Estimates from a network trained on simulations for known or invented materials (not calculations):

1. melt-quenched amorphous SnGaCaOx (Sn:Ga:Ca = 63:19:18): ML-r2SCAN with HSE06's shift (remark: a learned potential made the glass; this method failed a lab check) predicted Eg (Tauc) 2.71 eV
2. melt-quenched amorphous GeLuOx (Ge:Lu = 55:45): ML-r2SCAN with HSE06's shift (remark: a learned potential made the glass; this method failed a lab check) predicted Eg (Tauc) 4.54 eV